A fitted model's guesses for real and hypothetical materials (not simulated directly).

a-GeO1.22N0.52 on a GaN substrate | ML-r2SCAN with hybrid band edges (remark: a learned potential made the glass; this method failed a lab check) | conduction-band offset ΔEc (insulator relative to the semiconductor) 0.66 eV